Estimated by a model fitted to DFT

a film of As (0001) on TaSi2 (10-10) was studied in ML-predicted r2SCAN+rVV10, where its work of separation W_sep equals 1.46 J/m^2.
C2/c Lu2SiO5(10-1) on Fm-3m NaBr(110) was studied in ML-predicted r2SCAN+rVV10, where its work of separation W_sep equals 0.55 J/m^2.
a film of SnO2 (110) on AgAlTe2 (101) was studied in ML-predicted r2SCAN+rVV10, where its work of separation W_sep equals 1.29 J/m^2.
Within ML-predicted r2SCAN+rVV10, a film of BaMoO4 (101) on Mg3Sb2 (10-11) is found to have a work of separation W_sep of 0.55 J/m^2.
P6422 TaSi2(0001) on P63/mmc Os(0001) was studied in ML-predicted r2SCAN+rVV10, where its work of separation W_sep equals 5.71 J/m^2.
a film of HfSi2 (001) on ferroelectric orthorhombic HfO2 (110) was studied in ML-predicted r2SCAN+rVV10 (remark: this method failed a lab check: work of separation), where its work of separation W_sep equals 1.54 J/m^2.
a film of hexagonal MoS2 (0001) on SrCu2O2 (100) was studied in ML-predicted r2SCAN+rVV10, where its work of separation W_sep equals 0.69 J/m^2.
R3m InSe(0001) on P213 RuGe(100) was studied in ML-predicted r2SCAN+rVV10, where its work of separation W_sep equals 0.77 J/m^2.
a film of SrPd2 (111) on NbSb2 (10-1) was studied in ML-predicted r2SCAN+rVV10, where its work of separation W_sep equals 1.85 J/m^2.
Within ML-predicted r2SCAN+rVV10, a Mo (110) coating on Nb-ended NbB2 (0001) (remark: this method has passed no lab check, and failed one on pairs that react) is found to have a work of separation W_sep of 5.51 J/m^2.
a film of PdAs2 (100) on TaRu (101) was studied in ML-predicted r2SCAN+rVV10, where its work of separation W_sep equals 3.14 J/m^2.
Within ML-predicted r2SCAN+rVV10, a film of NbIr (110) on tetragonal BaTiO3 (110) (remark: this method failed a lab check: work of separation) is found to have a work of separation W_sep of 2.18 J/m^2.